Estimates, from a fitted model

Table. ML-estimated band gap [electron-volts].
Cu₂KO₂ | 2.00
Sr₁.₉₄Ba₀.₀₆CdTeO₆ | 3.88
BaCs₂Ge₃S₈ | 3.26
InBa₂LiS₄ (No. 11) | 3.14
Tl₀.₁₅Pb₀.₈₅Se | 0.26
C₄H₆Se₄Tc | 1.91
AsAl2Se4 | 2.17
Hf₂CoS₄ | 0.69